formula  functional  interface energy [J/m²]
AlN(000-1) with a V2AlC overlayer  ML-DFT (r2SCAN)  1.78
3C-SiC(110) with a TaB2 overlayer  ML-DFT (r2SCAN)  2.25
GaN(000-1) with a HfSi2 overlayer  ML-DFT (r2SCAN)  0.18
GaN(10-10) with a ZrC overlayer  ML-DFT (r2SCAN)  1.24
GaN(000-1) with a WIr overlayer  ML-DFT (r2SCAN)  2.19
InGaP2(110) with a HfB2 overlayer  ML-DFT (r2SCAN)  1.61
PtSb on c-BN(001)  ML-DFT (r2SCAN)  4.83
TiSb2 on ZnO(000-1)  ML-DFT (r2SCAN)  -1.84
K on Ge(111)  ML-DFT (r2SCAN)  -0.02
CdZnTe2(001) with a NiAs overlayer  ML-DFT (r2SCAN)  0.88
AlN(000-1) with a TiNiGa overlayer  ML-DFT (r2SCAN)  2.13
Si(111) with a TiOs overlayer, with interfacial Zn  ML-DFT (r2SCAN)  1.07
InGaAs2(001) with a PtTe overlayer  ML-DFT (r2SCAN)  0.57
β-Ga2O3(001) with an Au3Cu overlayer  ML-DFT (r2SCAN)  1.61
AlN(0001) with a NiSi overlayer  ML-DFT (r2SCAN)  2.16
CdS(000-1) with a W overlayer  ML-DFT (r2SCAN)  1.38